| formula | space group | case | functional | remark | result |
|---|---|---|---|---|---|
| a-Ti₀.₉Si₀.₁O₂/GaSb stack | - | - | ML-r2SCAN with hybrid band edges | a learned potential made the glass; this method failed a lab check | conduction-band edge of Ti₀.₉Si₀.₁O₂ above that of GaSb 0.89 eV |
| GaAs/In₀.₆₈₇₅Al₀.₃₁₂₅As₀.₈₇₅Sb₀.₁₂₅, (001) orientation, at the in-plane lattice constant of In₀.₇₅Al₀.₂₅P | - | - | ML-HSE06 + spin-orbit coupling | this method failed a lab check | conduction-band edge of In₀.₆₈₇₅Al₀.₃₁₂₅As₀.₈₇₅Sb₀.₁₂₅ above that of GaAs -0.05 eV |
| aluminum sulfide Al₂S₃ | I4₁/amd | phosphorus atom occupying a sulfur lattice site, at the defect's most favorable μ limit | ML-r2SCAN with HSE06 band edges | further charges may be stable | formation energy with the Fermi level at midgap 1.06 eV |
| nickel niobium oxide Ni₂Nb₂O₇ | C2/m | - | ML-r2SCAN+U | - | electron effective mass m* 2.49 m0 |
| LaMnF6 | C2/c | - | ML-hybrid DFT (HSE06) | - | ε_∞ 2.43 |
| indium vanadium fluoride InVF₃ | Pm3̄m | - | ML-hybrid DFT (HSE06) | - | ε_∞ 3.50 |
| GaAs0.125Sb0.875/In0.0625Al0.4375Ga0.5As0.25Sb0.75 on In0.25Al0.75Sb(001) | - | - | ML-HSE06 + spin-orbit coupling | this method failed a lab check | conduction-band edge of In₀.₀₆₂₅Al₀.₄₃₇₅Ga₀.₅As₀.₂₅Sb₀.₇₅ above that of GaAs₀.₁₂₅Sb₀.₈₇₅ 0.34 eV |
| Ir | Fm3̄m | single calcium impurity atom | ML-DFT (r2SCAN) | - | heat of solution with respect to the pure elemental solute 0.84 eV |
| (101̄0) 2H-TaNaS₂ surface | - | - | ML-r2SCAN+rVV10 | - | ionization energy 3.56 eV |
| Ta | R3̄m | single bismuth impurity atom | ML-r2SCAN+rVV10 | - | heat of solution with respect to the pure elemental solute 0.71 eV |
| sodium indium chloride Na₇InCl₈ | P4/mmm | - | ML-DFT (r2SCAN) | - | r2SCAN-calculated ε_inf 2.81 |
| WCr intermetallic | Pm3̄m | (211)-oriented surface | ML-DFT (r2SCAN) | - | E_surf 3.64 J/m^2 |
| CoTi₃MgAs₂O₁₁ | C2 | - | ML-r2SCAN+U | - | incompressibility 71 GPa |
| TiGeO4 | P212121 | - | ML-DFT (r2SCAN) | - | formation energy per atom -2.53 eV/atom |
| MgGeP2 | Pna21 | P on Ge's site | ML-r2SCAN with HSE06 band edges | further charges may be stable | (0/-1) charge transition level above the VBM 1.83 eV |
| trigonal CaMg₂Sb₂(0001)/zinc-blende AlSb(110) heterojunction | - | - | ML-r2SCAN+rVV10 with HSE06 band edges | - | valence-band edge of CaMg₂Sb₂ above that of AlSb 0.13 eV |
| strontium cadmium oxide Sr₂CdO₃ | Pnma | 300 K | ML-DFT (r2SCAN) | - | lattice thermal conductivity without isotope scattering 3.8 W/(m·K) |
| largely disordered PbTa on a-ZrO₂, with 2 O/nm² at the interface | - | - | ML-DFT (r2SCAN) | a learned potential made the glass | unrelaxed work of separation 2.08 J/m^2 |
| Fe₃H₄C₃N₂O₅ | P2₁2₁2₁ | - | ML-r2SCAN+rVV10 | - | predicted band gap E_g 0.90 eV |
| amorphous Ge21Ga7Te53S19 | - | - | ML-DFT (r2SCAN) | a learned potential made the glass | static k value 21.0 |
| AlAs₁₋ₓSbₓ (x = 0.8125)/GaAs, (001) orientation, at the in-plane lattice constant of GaSb | - | - | ML-HSE06 + spin-orbit coupling | this method failed a lab check | valence-band edge of AlAs₀.₁₈₇₅Sb₀.₈₁₂₅ above that of GaAs -0.26 eV |
| NaTaTl₂ intermetallic | I4/mcm | - | ML-DFT (r2SCAN) | - | G-modulus 17.1 GPa |
| Al₀.₉₃₇₅Ga₀.₀₆₂₅As₀.₈₇₅Sb₀.₁₂₅/AlAs₁₋ₓPₓ (x = 0.3125), (001) orientation, at the in-plane lattice constant of GaAs | - | - | ML-HSE06 + spin-orbit coupling | this method failed a lab check | conduction-band edge of AlAs₀.₆₈₇₅P₀.₃₁₂₅ above that of Al₀.₉₃₇₅Ga₀.₀₆₂₅As₀.₈₇₅Sb₀.₁₂₅ -0.14 eV |
| AlP/Si₀.₂₁₈₇₅Ge₀.₆₈₇₅Sn₀.₀₉₃₇₅, (001) orientation, at the in-plane lattice constant of Si₀.₇₅Ge₀.₂₅ | - | - | ML-HSE06 + spin-orbit coupling | this method failed a lab check | valence-band edge of AlP above that of Si₀.₂₁₈₇₅Ge₀.₆₈₇₅Sn₀.₀₉₃₇₅ -1.75 eV |